| Crystal | Symmetry | Functional | Result |
|---|---|---|---|
| orthorhombic TiV2C | Pmma | ML-r2SCAN, from the Fermi surface | average plasma frequency 3.49 eV |
| cubic MgY2O4(100) surface | Fd-3m | ML-RPBE | DFT-RPBE adsorption energy E_ads of O 2.13 eV |